# A fitted model's guesses (not first-principles results)

ML-r²SCAN run on ScPt2Al in Fm-3m, neutral Sc vacancy, Sc-rich finished: formation energy = 2.61 eV
ML-r2SCAN with HSE06 band edges run on AgSbP2O8 in P-3, vacant oxygen site (remark: further charges may be stable) finished: transition level above valence band (+1/0) = 1.48 eV